Learned estimates of DFT results for possibly hypothetical materials:

ML-GGA-PBEsol run on Sr2Ag5Zn5 (No. 47) finished: shear modulus = 29.1 GPa
ML-r²SCAN run on SrGeTeO6 (2-1-12) surface (No. 149) finished: VBM depth below vacuum = 6.74 eV
ML-r²SCAN+rVV10 with HSE06 band edges run on monolayer PtTe2 on ZrTe2 (remark: this method failed a lab check) finished: Φ_Bn = 0.88 eV
ML-r²SCAN run on FrHfZrN3 (I4/mmm), (001) surface finished: VBM depth below vacuum = 1.97 eV
ML-r²SCAN+rVV10 run on WTeSe (No. 38) finished: hole effective mass m_p* = 0.85 m₀
ML-r²SCAN+rVV10 with HSE06 band edges run on Pnma YScO3(100) on P42/nmc HgI2(001) finished: ΔE_v (YScO3 relative to HgI2) = -0.65 eV
ML-r²SCAN run on amorphous Al65Ge27Sc8 oxide (remark: a learned potential made the glass) finished: formation energy per atom = -2.87 eV atom⁻¹
ML-r²SCAN+U run on LuUO4 (No. 166) finished: K_0 = 205 GPa